Estimates for ideal, clean interfaces

## hexagonal ScB2(11-20)/hexagonal Nb5N6(10-12) interface
ML-predicted r2SCAN+rVV10 results
work of separation: 3.27 J/m²

## orthorhombic IrSi(011)/CaCu5-type ThIr5(10-10) interface
ML-predicted r2SCAN+rVV10 results
work of separation: 3.68 J/m²

## fcc Pt(111)/rhombohedral GaF3(10-14) interface
ML-predicted r2SCAN+rVV10 results
remark: this method failed a lab check: work of separation
work of separation: 0.61 J/m²

## P4/mmm TiAl(001) on Pm-3m Fe4N(100)
ML-predicted r2SCAN+rVV10 results
work of separation: 4.85 J/m²

## Fm-3m TaN(100) on Pm-3m NbO(100)
ML-predicted r2SCAN+rVV10 results
work of separation: 4.11 J/m²

## hexagonal NiAs(10-11)/orthorhombic Al4CO4(010) interface
ML-predicted r2SCAN+rVV10 results
remark: this method failed a lab check: work of separation
work of separation: 0.95 J/m²

## NaCl-type NdS(100)/NaCl-type NdTe(100) interface
ML-predicted r2SCAN+rVV10 results
work of separation: 0.84 J/m²

## Cmcm TiSi2(010) on Pbcn V2C(110)
ML-predicted r2SCAN+rVV10 results
work of separation: 4.84 J/m²

## tetragonal Ta4N5(001)/β-Mo2N(001) interface
ML-predicted r2SCAN+rVV10 results
work of separation: 2.66 J/m²

## tetragonal ZrSiSe(001)/monoclinic Lu2WO6(101) interface
ML-predicted r2SCAN+rVV10 results
remark: this method failed a lab check: work of separation
work of separation: 0.61 J/m²

## tetragonal BaO2(001)/scheelite-type SrZnF4(001) interface
ML-predicted r2SCAN+rVV10 results
work of separation: 0.77 J/m²

## P63/mmc Ru(10-10) on I4/mmm Ca4As2O(101)
ML-predicted r2SCAN+rVV10 results
remark: this method failed a lab check: work of separation
work of separation: 2.44 J/m²